Estimated by a model fitted to DFT

Formula & Symmetry & Case & Functional & Remark & Result \\
\hline
zinc-blende GaAs & F-43m & Re on Ga's site next to Zn on Ga's site & surrogate hybrid DFT (HSE06) & shallow levels aren't counted & transition level below conduction band (+1/0) 0.86 eV \\
monoclinic hafnium oxide & P2_1/c & B(Hf)–Te(O) center & surrogate hybrid DFT (HSE06) & shallow levels aren't counted & transition level below conduction band (+1/-1) 3.18 eV \\